compound & space group & case & functional & remark & result \\
\hline
CrPTe & P213 & - & ML-r²SCAN and PBEsol+U & - & electronic contribution to the dielectric constant 20.2 \\
Ba4Ca4Cr3Mo3O20 & Pmm2 & neutral vacancy on the O sublattice (V_O), O-rich conditions & ML-r²SCAN & - & E_form 4.62 eV \\
GdSi/ZnO (10-10) & - & - & ML-r²SCAN & - & interface energy per unit area -2.17 J/m2 \\
hexagonal Ba4Ta2O9 (0001) contacted by tetragonal Zr2Ni (211) & - & - & ML-r²SCAN+rVV10 with HSE06 band edges & this method failed a lab check & Schottky barrier Φn 1.18 eV \\
P4/nmm BiOBr(001) on Pbca ZnAs(100) & - & - & ML-r²SCAN+rVV10 & this method failed a lab check & ideal work of separation 0.22 J/m2 \\
SrIn4Se7 & Cm & - & ML-r²SCAN+rVV10 & without LO-TO splitting & highest phonon wavenumber at q = 0 (without LO–TO splitting) 247 cm-1 \\
ordered BaBr1.5Cl0.5 & P-4m2 & (112)-oriented surface & ML-r²SCAN & - & surface energy 0.25 J/m2 \\
LuBiO3 & Pnma & Lu-site Zn (Zn_Lu), defect formation energy minimized over growth conditions & ML-r²SCAN with HSE06 band edges & further charges may be stable & formation energy for EF in the middle of the band gap -0.27 eV \\
Hf2ZrWAl3 & P6mm & - & ML-r²SCAN & - & shear modulus of elasticity 97 GPa \\
amorphous B53Ta33Si14 oxide & - & - & ML-r²SCAN with HSE06's shift & a learned potential made the glass; this method failed a lab check & predicted band gap energy by the Tauc method 5.15 eV \\
glassy Zr0.66Zn0.25Hf0.09O1.75 & - & - & ML-r²SCAN+rVV10 & a learned potential made the glass & density 5.97 g/cm³ \\
kagome CoSn (10-10) on a hexagonal NbSi2 (0001) substrate & - & - & ML-r²SCAN+rVV10 & this method failed a lab check & ideal work of separation 3.34 J/m2 \\
LiCeBiO4 & P-1 & - & ML-r²SCAN+rVV10 & - & hole eff. mass 2.54 m_0 \\
La2Ge4P2IrAu4 & P-4m2 & - & ML-r²SCAN & - & plasma frequency 3.89 eV \\
LiPrO2 & P21/c & As on O's site & ML-HSE & further charges may be stable; 4f levels left out & (0/−) defect level above the top of the valence band 2.58 eV \\
bilayer TaNi2TeSe & - & - & ML-r²SCAN+rVV10 & this method failed a lab check & W_sep 0.366 J/m2 \\